Learned estimates of DFT results:

With ML-r²SCAN+rVV10 with HSE06 band edges, we obtain for the rhombohedral ZnGeO3(0001)/tetragonal PbTiO3(100) interface a valence band step from PbTiO3 to ZnGeO3 of -1.52 eV.
With ML-r²SCAN+rVV10 with HSE06 band edges, we obtain for the spinel MgIn2S4(100)/cubic BP(111)B interface a valence band step from BP to MgIn2S4 of -1.54 eV.
Calculations on the cubic CuBr(111)B/β-BaO2H2(001) interface, lattice match 2 with ML-r²SCAN+rVV10 with HSE06 band edges yield a valence band step from BaO2H2 to CuBr of 2.05 eV.
With ML-r²SCAN+rVV10 with HSE06 band edges, we obtain for the trigonal TiS2(0001)/trigonal GeO2(10-10) interface, lattice match 2 a valence band step from GeO2 to TiS2 of 3.81 eV.
Calculations on the cubic Si(100)/tetragonal Ca2ZnN2(001) interface with ML-r²SCAN+rVV10 with HSE06 band edges yield a valence band step from Ca2ZnN2 to Si of 0.22 eV.
With ML-r²SCAN+rVV10 with HSE06 band edges, we obtain for the matlockite-type PbBrF(001)/tetragonal SrTiN2(001) interface a valence band step from SrTiN2 to PbBrF of -3.29 eV.
Calculations on Fm-3m KH(100) on I41/a CaMoO4(112) with ML-r²SCAN+rVV10 with HSE06 band edges yield a valence band step from CaMoO4 to KH of 2.84 eV.
With ML-r²SCAN+rVV10 with HSE06 band edges, we obtain for F-43m BeSe(110) on P21/m TiS3(10-1) a valence band step from TiS3 to BeSe of -0.43 eV.